Surrogate-model predictions

Within surrogate r2SCAN+rVV10, a film of tetragonal CuAl2(211) on hexagonal Zr5Si3(10-11) is found to have a work of separation of 3.3 J/m².
I4/mcm CoSn2(101) on Fm-3m Cu(110) was studied in surrogate r2SCAN+rVV10, where its work of separation equals 2.3 J/m².
Within surrogate r2SCAN+rVV10, a film of orthorhombic Hf3AlN(001) on cubic SrZrO3(110) (remark: this method failed a lab check: work of separation) is found to have a work of separation of 2 J/m².
Within surrogate r2SCAN+rVV10, a film of α-Al(111) on tetragonal InBi(102) is found to have a work of separation of 0.7 J/m².